bilayer As2SbO5(OH)
functional: ML-r2SCAN+rVV10
remark: this method failed a lab check
work of adhesion (Wad): 0.275 J/m²

double-layer CuTeS
functional: ML-r2SCAN+rVV10
remark: this method failed a lab check
work of adhesion (Wad): 0.480 J/m²